1. W(110) on top of K2NiF4-type Sr2TiO4(001): ML-r2SCAN+rVV10 with HSE06 band edges n-type barrier height -0.19 eV
2. LiBeFeCoSb3O12 (C2/c, No. 15): ML-hybrid DFT (HSE06) optical dielectric constant 4.23